Machine-learning estimates, not calculations

Formula, Symmetry, Case, Method, Result
monoclinic HfO2, P2_1/c, O_Hf-Re_Hf, ML-predicted HSE06 hybrid DFT, binding energy of the complex (energy cost of separating the pair) for (O_Hf-Re_Hf)•••• formed from O_Hf• + Re_Hf••• -0.13 eV
w-AlN, -, Re_Al-H_i, ML-predicted HSE06 hybrid DFT, binding energy of the complex (energy cost of separating the pair) for (Re_Al-H_i)′′ formed from Re_Al′ + H_i′ 0.04 eV
α-Al2O3, R-3c, Cl on O's site next to Mo on Al's site, ML-estimated HSE06 hybrid DFT, binding energy of the complex (energy cost of separating the pair) for (Cl_O-Mo_Al)′′ formed from Cl_O′ + Mo_Al′ 2.14 eV
monoclinic ZrO2, P21/c, Be on Zr's site next to Te on O's site, ML-predicted HSE06 hybrid DFT, binding energy of the complex (energy cost of separating the pair) for neutral pair from neutral constituents 4.3 eV